Machine-learning estimates for real and hypothetical materials:

ML-HSE06 run on Mg2InTaO6 in No. 146 finished: theoretical density = 6.47 g/cc